Machine-learning estimates for possibly hypothetical materials.

Crystal	Symmetry	Case	Method	Remark	Result
Ni7RuSi8	P-1	(Ni_Ru + Ru_Ni) defect complex, charge: 0	ML-r2SCAN	-	formation energy of a pair of neighbouring anti-site defects 0.0 eV
Ag2CaGeO4	Pc	neutral O vacancy, O-rich	ML-HSE06	-	defect formation enthalpy ΔH_f 2.9 eV
Li5Ga3Si2	Cmmm	(010) surface	ML-RPBE	-	RPBE adsorption energy of N 0.1 eV
CsScO(CN2)	P21/m	-	ML-r2SCAN+rVV10	-	compression modulus 52 GPa
TiNiAl	Imma	-	ML-r2SCAN	-	Drude plasma frequency 3.7 eV
single-layer MoSe2 with an a-Sc0.6Zr0.4O1.7 overlayer	-	-	ML-r2SCAN with hybrid band edges	a learned potential made the glass; this method failed a lab check	conduction band discontinuity (barrier for electrons) 2.0 eV
Sr3Dy4O9	I4/m	-	ML-HSE06	-	ε_inf 3.5
SrCuCrTe3	P21/m	-	ML-r2SCAN+rVV10	-	enthalpy of formation -0.8 eV/atom